Estimates, from a fitted model

Each compound, then its ML-estimated band gap [electron volts]
Cs2NaSmBr6: 5.11
tetragonal Bi₄FBr₃O₄ [P4/nmm]: 2.82
SnSO: 2.41
Na₂SnSrTe₄: 1.34
Ce2SnO6: 2.99
CsSrCO₃I: 5.11
cubic O₂H₈SeBr₆ [Fm3̄m]: 2.89
HoLiO10Te4: 3.93